# Properties predicted by machine learning for real and hypothetical materials

With ML-r²SCAN shifted to the HSE06 gap + SOC, we obtain for Ca₂Bi₂Te₅ (space group C2/m, No. 12) a η_max of an ideal 0.5 μm thick solar cell (direct transitions only) of 24 %.
Calculations on RbKNiSe₂ (space group Imm2, No. 44) with ML-r²SCAN+rVV10 shifted to the HSE06 gap yield a n(589 nm) of 2.4.
With ML-r²SCAN with HSE06 band edges, we obtain for antisite scandium on the aluminum sublattice in ScAlO₃ (space group R3̄c, No. 167) (optimal growth conditions for forming the defect) (remark: further charges may be stable) a formation energy (charge 0, Fermi level at VBM) of 1.0 eV.
With ML-HSE06, we obtain for an antimony-for-tin substitution in Cu₂CdSnSe₃S (space group Cm, No. 8) (remark: further charges may be stable) a (0/+1) donor level below the conduction band of 0.1 eV.